Estimated by a model fitted to DFT

fcc Cu (111) on an orthorhombic YGe (001) substrate by ML-predicted r2SCAN+rVV10 => work of interfacial separation 2.22 J/m^2
R-3m Ca2Pt3O8(0001) on 6H SiC(0001)B by ML-predicted r2SCAN+rVV10 => work of interfacial separation 2.74 J/m^2
I4/mcm Ni2B(101) on I4/mcm CuAl2(211) by ML-predicted r2SCAN+rVV10 => work of interfacial separation 3.87 J/m^2
tetragonal Zr₅Te₄ (110) on a β-Li₃Sb (110) substrate by ML-predicted r2SCAN+rVV10 (remark: this method failed a lab check: work of separation) => work of interfacial separation 0.69 J/m^2
Pb (001) in contact with LaOCl (001) (matlockite structure) by ML-predicted r2SCAN+rVV10 (remark: this method failed a lab check: a work of adhesion's change between two substrates) => work of separation (WoS) 0.28 J/m^2
cubic TbHg (100) on a hexagonal NbB₂ (112̄0) substrate by ML-predicted r2SCAN+rVV10 => work of interfacial separation 3.5 J/m^2
hexagonal BaAg₅ (101̄0) on an orthorhombic SrSn (010) substrate by ML-predicted r2SCAN+rVV10 => work of interfacial separation 1.11 J/m^2
tetragonal Ti₅Te₄ (110) on a tetragonal LaOCl (001) substrate by ML-predicted r2SCAN+rVV10 (remark: this method failed a lab check: work of separation) => work of interfacial separation 0.28 J/m^2
P4/mmm CoPt(100) on R-3m KSmS2(10-14) by ML-predicted r2SCAN+rVV10 (remark: this method failed a lab check: work of separation) => work of interfacial separation 1.67 J/m^2
B2 YbIn (100) on a cubic CoSi (110) substrate by ML-predicted r2SCAN+rVV10 => work of interfacial separation 2.67 J/m^2
Ag (001) in contact with Sr-terminated SrMoO₃ (001) (cubic perovskite structure) by ML-predicted r2SCAN+rVV10 (remark: this method has passed no lab check, and failed one on pairs that react) => work of separation (WoS) 1.02 J/m^2
P63/mmc Hf2S(0001) on P63/mmc Cr2AlC(0001) by ML-predicted r2SCAN+rVV10 => work of interfacial separation 4.75 J/m^2
MgCu2-type ZrW₂ (111) on a monoclinic SrAl₄O₇ (100) substrate by ML-predicted r2SCAN+rVV10 (remark: this method failed a lab check: work of separation) => work of interfacial separation 1.85 J/m^2
Ce(111) on AlN(11−20) (wurtzite structure) by ML-predicted r2SCAN+rVV10 (remark: this method failed its lab check) => work of separation (WoS) 2.28 J/m^2
Cmcm Sr2Ta2O7(010) on Pnma NdGaO3(100) by ML-predicted r2SCAN+rVV10 => work of interfacial separation 1.29 J/m^2
hexagonal Sc₅Ge₃ (101̄0) on a cubic AgBr (110) substrate by ML-predicted r2SCAN+rVV10 (remark: this method failed a lab check: work of separation) => work of interfacial separation 2.17 J/m^2
Fm-3m Cu(100) on Im-3m Nb(110) by ML-predicted r2SCAN+rVV10 => work of interfacial separation 3.67 J/m^2
tetragonal ZrH₂ (101) on a TaN (101̄1) (P6̄2m) substrate by ML-predicted r2SCAN+rVV10 => work of interfacial separation 2.95 J/m^2
orthorhombic SrSn (001) on an α-Ti₃AlC₂ (0001) substrate by ML-predicted r2SCAN+rVV10 => work of interfacial separation 2.04 J/m^2
Pnma TiSi(001) on Pm-3m NdCd(110) by ML-predicted r2SCAN+rVV10 => work of interfacial separation 2.24 J/m^2
γ-Ni (100) on an orthorhombic Sr₂Si (100) substrate by ML-predicted r2SCAN+rVV10 (remark: this method failed a lab check: work of separation) => work of interfacial separation 1.3 J/m^2
cubic HfN (100) on a rhombohedral SbI₃ (101̄1) substrate by ML-predicted r2SCAN+rVV10 (remark: this method failed a lab check: work of separation) => work of interfacial separation 1.24 J/m^2
P63mc Ru7B3(11-20) on Im-3m Mo(100) by ML-predicted r2SCAN+rVV10 => work of interfacial separation 5.65 J/m^2
tetragonal Ta₃B₂ (100) on a cubic YNiBi (100) substrate by ML-predicted r2SCAN+rVV10 (remark: this method failed a lab check: work of separation) => work of interfacial separation 3.44 J/m^2
I4/mcm Ta2Si(211) on P4/mmm PdHg(111) by ML-predicted r2SCAN+rVV10 => work of interfacial separation 3.46 J/m^2
B1 LiH (100) on a rhombohedral Ba₃Nb₂O₈ (011̄2) substrate by ML-predicted r2SCAN+rVV10 => work of interfacial separation 0.39 J/m^2
Fd-3m YNi2(111) on Fm-3m ThP(100) by ML-predicted r2SCAN+rVV10 => work of interfacial separation 2.27 J/m^2
I41md NbP(101) on I41/amd TbPO4(100) by ML-predicted r2SCAN+rVV10 (remark: this method failed a lab check: work of separation) => work of interfacial separation 1.12 J/m^2
W (110) in contact with B-terminated MgB₂ (0001) (aluminium diboride structure) by ML-predicted r2SCAN+rVV10 (remark: this method has passed no lab check, and failed one on pairs that react) => work of separation (WoS) 6.46 J/m^2
tetragonal TiAlN₂ (110) [rock salt (100)] on a cubic NiAl (110) substrate by ML-predicted r2SCAN+rVV10 => work of interfacial separation 1.73 J/m^2
tetragonal Ti₄O₅ (101) on an orthorhombic NiGe (101) substrate by ML-predicted r2SCAN+rVV10 => work of interfacial separation 3.43 J/m^2
bct In (110) on an orthorhombic SrZnO₂ (001) substrate by ML-predicted r2SCAN+rVV10 (remark: this method failed a lab check: work of separation) => work of interfacial separation 1.04 J/m^2